monoclinic SrMn7O8 (P21), (100) surface plane; ML-r²SCAN+U; IP: 3.79 eV
triclinic BaZnAgO4 (P-1), (001) surface plane; ML-r²SCAN+rVV10; IP: 4.72 eV
tetragonal SrCa2HgTe4 (I4/mmm), (100) surface plane; ML-r2SCAN; IP: 4.88 eV
Bi2CuO3(SO4) (C2/c), (111) surface; ML-PBEsol; IP: 5.81 eV
trigonal GaSiCN (P3m1), (0001) surface plane; ML-r2SCAN; IP: 5.37 eV
tetragonal Zn2SnAs2Cl2 (P-4m2), (001) surface plane; ML-r²SCAN+rVV10; IP: 6.18 eV
tetragonal RbAgH3 (I4/mmm), (001) surface plane; ML-r²SCAN+rVV10; IP: 3.65 eV
rhombohedral Sr4HfO6 (R-3c), (11-20) surface plane; ML-r2SCAN; IP: 4.07 eV